Read every value below as a machine-learned estimate of what the stated method would give, not as a calculation or measurement. Some random noise has been added.

The ML-estimated r²SCAN number for the segregation energy (best interface site versus semiconductor bulk, negative values favour pile-up) of a substitutional Zn atom at the interface of Si (110) with an overlayer of Pd (fcc) (remark: an idealized interface) is -1.67 eV.
Q: What is the ML-estimated r2SCAN+rVV10 work of separation for In (101)/VC (001) (rock salt structure) with 1.4e15 atoms/cm² of F between film and substrate (remark: this method has passed no lab check, and failed one on pairs that react)? A: 1.21 J m-2.
In the case of P occupying one S site and one vanadium atom adsorbed on the sheet on neighbouring sites in 1L WS<sub>2</sub>, the neutral binding energy (referenced to the two isolated neutral defects, positive if pairing is favoured) from ML-estimated HSE06 is 2.6 eV.
ML-estimated r²SCAN | an extra Fe atom between lattice sites at the Ge (111) face beneath a layer of Yb<sub>3</sub>Ge<sub>5</sub> (remark: an idealized interface) | segregation energy (minimum dopant energy over interface sites minus its energy within the semiconductor) | about -1.8 eV
With exchange and correlation described by ML-estimated r²SCAN, the relaxed separation energy per unit area for Ga (010) in contact with Nb<sub>2</sub>O<sub>5</sub> (111) (B-type pentoxide structure) across an interface containing C at a coverage of 1.62 ML (remark: not checked against measurements) is 0.4 J m-2.
Here the total binding energy for the S2PV complex in diamond cubic Si (Fd-3m) (remark: all defects neutral) is given by ML-estimated HSE06 as 7.0 eV.
In the ML-estimated r2SCAN+rVV10 description of the La (111)/TaC (110) (rock salt structure) interface with an amount of H equivalent to 1.29 ML (remark: this method has passed no lab check, and failed one on pairs that react), the impurity-modified work of separation is 3.9 J m-2.
